Properties predicted by machine learning for known or invented materials (not calculations)

We ran an ML model of a dielectric-dependent hybrid + SOC on the CaSnO3/YInO3 heterojunction on BiIn0.75Lu0.25O3(001) (remark: this method failed a lab check) and found that its conduction-band offset (YInO3 minus CaSnO3) is 1.02 eV.
When the β-La0.25Ga1.75O3/β-Al1.5In0.5O3 heterojunction on β-Al0.25Ga1.75O3(−201) is calculated with an ML model of a dielectric-dependent hybrid + SOC (remark: this method failed a lab check), the conduction-band offset (β-Al1.5In0.5O3 minus β-La0.25Ga1.75O3) is 0.75 eV.